Crystal & Symmetry & System & Functional & Remark & Result \\
\hline
amorphous Hf57Ni29Si14 oxide & - & - & ML-r2SCAN+rVV10 & a learned potential made the glass & density (d) 7.75 g/cm³ \\
orthorhombic Be₅CO₅(230) surface & #31 & - & ML-r2SCAN & - & γ_surf 1.52 J/m^2 \\
monolayer α-In2Se3 (tetrahedral In down) on W(100) & - & - & ML-r2SCAN+rVV10 & - & ideal work of separation (unrelaxed) 5.56 J/m^2 \\
cubic YN(100) on top of tetragonal BaSrTi₂O₆(110) [perovskite (100)] & - & - & ML-r2SCAN+rVV10 with HSE06 band edges & - & barrier height for holes going from YN to BaSrTi₂O₆ 1.66 eV \\
monoclinic ZnBe₂S₃ & #9 & H interstitial, in the growth that favours it most & ML-r2SCAN with HSE06 band edges & further charges may be stable & midgap formation energy 2.43 eV \\
Fm-3m Na2S(111) on R-3m NaYS2(0001) & - & - & ML-r2SCAN+rVV10 & this method failed a lab check & work of interfacial separation 0.80 J/m^2 \\
a-As₁₆Ga₅₈Se₂₆ & - & - & ML-r2SCAN & a learned potential made the glass & ε(0) 17.2 \\
TaPt3 on 6H-SiC(000-1) & - & - & ML-r2SCAN & - & specific interfacial energy 1.34 J/m^2 \\
Ba3Zr2S7 & C2/m & (112) surface & ML-r2SCAN+rVV10 & - & ionization potential (IP) 5.29 eV \\
TmSc2Sr & Pnma & - & ML-r2SCAN & - & plasma frequency 1.29 eV \\
crystalline MoWC2 on amorphous Al2O3 & - & - & ML-r2SCAN & a learned potential made the glass; this method failed a lab check & metal gate effective work function 4.19 eV \\
TiMn3 & Pm-3m & Mn migration by the vacancy mechanism, path: the easiest & ML-r2SCAN on a learned potential's paths & - & migration energy 0.73 eV \\
cubic CaS(100) deposited on trigonal CaZn₂P₂(0001) & - & - & ML-r2SCAN+rVV10 & this method failed a lab check & work of interfacial separation 0.74 J/m^2 \\
Cu(111) in contact with LaInO₃(100) (orthorhombic perovskite type) & - & - & ML-r2SCAN+rVV10 with HSE06 band edges & - & Φ_Bn 1.58 eV \\
rhombohedral ThWF₆(112̄6) surface & #148 & from the bulk band edges & ML-r2SCAN+U & - & ionization potential (IP) 5.46 eV \\
hexagonal Ni & #194 & dilute Cr impurity & ML-r2SCAN & - & enthalpy of dissolution of the solute from its elemental form 0.05 eV \\
a-As₂₃Ge₃₄Sb₄₃ & - & - & ML-r2SCAN with HSE06's shift & a learned potential made the glass; this method failed a lab check & predicted Tauc band gap 0.27 eV \\
orthorhombic LuCoSi & #62 & interchange of one Co atom and one Si atom, charge: 0 & ML-r2SCAN & - & site-exchange energy for two neighboring atoms 2.38 eV \\
Fe(110) in contact with Mo₂N(100) (anti-anatase type) & - & - & ML-r2SCAN+rVV10 & this method failed a lab check & work of separation (WoS) 3.97 J/m^2 \\
trigonal MnLa₃S₆(21̄1̄2) surface & #163 & - & ML-RPBE & - & energy of hydrogen adsorption with the revised Perdew–Burke–Ernzerhof (RPBE) functional -0.21 eV \\
monoclinic Cs₂Ca₃Nb₂Cu₃O₁₂ & #12 & - & ML-HSE06 & - & predicted band gap 3.07 eV \\
Be3VSn2Ir6 & P-4m2 & (111) surface & ML-r2SCAN & - & work function Φ 4.60 eV \\
Ga₂AsP(001) contacted by YIn₃ & - & - & ML-r2SCAN & - & specific interfacial energy 0.18 J/m^2 \\
hexagonal ZrMnAs & #189 & - & ML-r2SCAN & - & plasma frequency 2.18 eV \\